Machine-learning estimates:

ML-DFT (r2SCAN) predicts that a (31-2) slab of NiPd4Ag (Cm, No. 8) has a r²SCAN adsorption energy of O of 0.81 eV.
ML-RPBE predicts that the (011) surface of LiNiZnSiS4 (Pc) has a RPBE adsorption energy of O of 1.28 eV.
ML-RPBE predicts that a (211) slab of La4ZnRh4Au (I4mm, No. 107) has a RPBE adsorption energy of H of -0.55 eV.
ML-DFT (r2SCAN) gives a (211) slab of Ca5LaNiPt (Pm-3m, No. 221) a r²SCAN adsorption energy of S of -3.56 eV.
an ML model of the study of adsorption in HSE06 (starting from r²SCAN's structures) predicts that the (110) surface of LuRu2Au (Fm-3m) has an energy of sulfur adsorption with the Heyd–Scuseria–Ernzerhof (HSE06) functional of -2.78 eV.
an ML model of the study of adsorption in HSE06+D4 (starting from r²SCAN's structures) predicts that a (20-23) slab of LiYbBi (P63mc, No. 186) has a ΔE_H* (HSE06+D4) of -0.76 eV.
ML-RPBE gives the (100) surface of Ca3GaAs3 (Pnma) a RPBE adsorption energy of C of 4.04 eV.
an ML model of the study of adsorption in HSE06 (starting from r²SCAN's structures) predicts that a (110) slab of scandium oxybromide (ScOBr) (P213, No. 198) has an energy of sulfur adsorption with the Heyd–Scuseria–Ernzerhof (HSE06) functional of 0.77 eV.
an ML model of the study of adsorption in HSE06 (starting from r²SCAN's structures) predicts that a (10-1) slab of ordered PdSn0.5Si0.5 (P21/m, No. 11) has a ΔE_ads(NH3) at the HSE06 level of -0.82 eV.
ML-RPBE gives the (11-2) surface of Na2ThGe2 (P21/m) a RPBE adsorption energy of N of -0.70 eV.
an ML model of the study of adsorption in HSE06+D4 (starting from r²SCAN's structures) predicts that a (210) slab of MnNiZn (Pm-3m, No. 221) has a ΔE_F* (HSE06+D4) of -1.34 eV.
ML-RPBE predicts that a (310) slab of ZrFeB3 (Cmcm, No. 63) has a RPBE adsorption energy of C of 1.72 eV.
ML-RPBE predicts that the (0001) surface of La5Co (R-3m) has a RPBE adsorption energy of C of 1.81 eV.
ML-RPBE predicts that a (0001) slab of Mg4Pt2IrSi (P-6m2, No. 187) has a RPBE adsorption energy of H of -0.37 eV.
an ML model of the study of adsorption in HSE06 (starting from r²SCAN's structures) gives a (110) slab of Ni2CuAu (Fm-3m, No. 225) an energy of oxygen adsorption with the Heyd–Scuseria–Ernzerhof (HSE06) functional of 0.48 eV.
ML-RPBE gives a (10-1) slab of ThRhO4 (P2/m, No. 10) a RPBE adsorption energy of H of -1.37 eV.
ML-RPBE predicts that the (103) surface of Ir2ZnRh2 (I4/mmm) has a RPBE adsorption energy of C of 1.60 eV.
an ML model of the study of adsorption in HSE06 (starting from r²SCAN+rVV10's structures) predicts that a (010) slab of Pr2Li2Ge (Immm, No. 71) has a ΔE_ads(CO) at the HSE06 level of -1.95 eV.
an ML model of the study of adsorption in HSE06+D4 (starting from r²SCAN's structures) gives a (111) slab of Cr3Ge4 (P2/m, No. 10) an energy of adsorption of NH3 from the D4-corrected HSE06 hybrid functional of -1.01 eV.
an ML model of the study of adsorption in HSE06 (starting from r²SCAN's structures) predicts that a (110) slab of BaIrP (P213, No. 198) has an energy of hydrogen adsorption with the Heyd–Scuseria–Ernzerhof (HSE06) functional of -0.64 eV.
ML-RPBE gives a (101) slab of TcNiSi2 (Pnma, No. 62) a RPBE adsorption energy of COOH of -0.91 eV.
ML-RPBE gives a (221) slab of Ti4NbRu5 (P4/mmm, No. 123) a RPBE adsorption energy of H of -0.80 eV.
ML-RPBE gives the (100) surface of Sr2NiTeS6 (I4/m) a RPBE adsorption energy of H of -0.11 eV.
ML-DFT (r2SCAN) gives a (10-10) slab of CoMnAs2 (P-3m1, No. 164) a ΔE_ads(H2O) at the r²SCAN level of -0.52 eV.